{"formula": "Pb2La2PaS6", "sg": "C2/m", "xc": "ML-HSE06 hybrid DFT", "estimated band gap [eV]": 1.77}
{"formula": "TiCa2O3F2", "sg": "No. 129", "xc": "ML-r2SCAN meta-GGA", "static permittivity": 15.8}
{"formula": "Ti (titanium)", "sg": "No. 229", "case": "Ti diffusion via vacancies, path: the easiest", "xc": "ML-r2SCAN on a learned potential's paths", "migration barrier [eV]": 0.32}
{"formula": "Sc18Pd5Pt27Rh10", "sg": "P-1", "xc": "ML-r2SCAN meta-GGA", "plasma frequency [eV]": 2.55}